Rough figures, taken from calculations and perturbed at random.

What does approximate r2SCAN with HSE06 band edges give for the Φ$_{Bn}$ of YIn on In2AsP(001) (remark: this method failed its lab check)? -0.9 eV.
In the case of Sb incorporated on the As sublattice at the Al$_{0.25}$Ga$_{0.75}$As-on-GaAs(001) interface (1.56×10¹⁴ atoms/cm²), the ΔE (substituting for As in GaAs atomic layer 2, relative to the main interface site) from approximate DFT (r2SCAN) is 0.0 eV.
For the junction between Si$_{1-x}$Ge$_x$ (x = 0.25) and Si$_{1-x}$Ge$_x$ (x = 0.40625) (substrate: Si(001)), the conduction band step from Si$_{0.75}$Ge$_{0.25}$ to Si$_{0.59375}$Ge$_{0.40625}$ expected from approximate HSE06 with spin–orbit coupling is about 0.30 eV.
Method: approximate r2SCAN+rVV10 with HSE06 band edges; property: conduction band step from HfSSe to WSeS; structure: 1L-WSeS/1L-HfSSe; value: about 0.6 eV.
Based on approximate r2SCAN (VASP, relaxed), the shift in the Schottky barrier for electrons for a substitutional tin impurity at the amorphous-Ti$_{0.50}$Si$_{0.50}$-on-Si contact (sample 23, atomic plane 2, Si site 3, first shell of 2 Ti and 3 Si) is estimated at -0.10 eV.
The dopant energy at the interface relative to that in bulk In$_{0.5}$Al$_{0.5}$As for Ga in place of Al or In at the interface of In0.5Al0.5As on InP(001) (1.43×10¹⁴ per cm²), according to approximate DFT (r2SCAN), is about -0.07 eV.
The approximate hybrid DFT (HSE06) data give the barrier to migration along the (0 0 1) plane for Ru migration by the interstitial mechanism in BN (P63/mmc, hexagonal, charge +1, unpaired electrons: 1) (remark: If the spin changes on the way, to 3 unpaired electrons, the barrier in r2SCAN could be as low as 1.15 eV; If the spin changes on the way, to 3 unpaired electrons, the barrier in HSE06 could be as low as 1.23 eV) as 1.85 eV.
What does approximate r2SCAN+rVV10 with HSE06 band edges give for the valence band step from LaAlO$_3$ to PtO$_2$ of PtO$_2$ (010) (Pnnm) grown on LaAlO$_3$ (10$\bar{1}$4) (R$\bar{3}$c)? 1.17 eV.
For F on O's site next to a vacancy of La in rhombohedral LaAlO3 (R-3c), approximate PBE0 gives the acceptor ionization energy (0/-1) as 0.69 eV.
When F on O's site next to La on Hf's site in monoclinic HfO2 (P21/c) is treated with approximate PBE0, the (0/-2) defect level above the top of the valence band is about 6.43 eV.
For Ni interstitial migration in garnet YAG (Ia$\bar{3}$d, neutral), the energy barrier for three-dimensional migration at the approximate hybrid DFT (HSE06) level of theory is about 0.45 eV.
Applied to the N-vacancy pair (NO–VAl) in rhombohedral perovskite LAO, approximate hybrid DFT (HSE06) gives the metastable (-2/-3) defect level above the top of the valence band as about 1.85 eV.
The conduction band step from GaN to Tb$_{0.9}$Ta$_{0.1}$O$_{1.37}$N$_{0.15}$ that approximate r2SCAN with hybrid band edges assigns to amorphous Tb0.9Ta0.1O1.37N0.15 on GaN (remark: a learned potential made the glass; this method failed a lab check: barrier for electrons; 4f levels left out) is about 1.18 eV.
The short answer is that the approximate hybrid DFT (HSE06) dopant energy at the interface relative to that in bulk In$_{0.5}$Ga$_{0.5}$P for Ge substituting for Al, Ga or In at the In$_{0.5}$Al$_{0.5}$P/In$_{0.5}$Ga$_{0.5}$P(001) interface (1.55×10¹⁴ atoms/cm²) is about -0.01 eV.
Turning to the junction between KNbO$_3$ and SrHf$_x$Ti$_{1-x}$O$_3$ (x = 0.75) (substrate: SrHf$_{0.75}$Ti$_{0.25}$O$_3$(001)) (remark: this method failed a lab check: barrier for electrons), the approximate dielectric-dependent hybrid with spin–orbit coupling conduction band step from KNbO$_3$ to SrHf$_{0.75}$Ti$_{0.25}$O$_3$ amounts to about 1.79 eV.
For a W (110) contact to single-layer PbI$_2$ (remark: the sheet didn't stay whole), the work of adhesion W$_{adh}$ for rigid separation expected from approximate r2SCAN+rVV10 is about 2.28 J/m2.
The short answer is that the approximate DFT (r2SCAN) work of adhesion W$_{ad}$ for rigid separation for crystalline W3ZrN4 on amorphous ZrO2 with 7 O/nm² between them (remark: a learned potential made the glass) is about 4.0 J/m2.
With the approximate r2SCAN+rVV10 functional, the work of separation W$_{sep}$ for TiAl (001) (P4/mmm) on InN (10$\bar{1}$0) (P6$_3$mc) (remark: this method failed a lab check: work of separation) works out to about 5.68 J/m2.
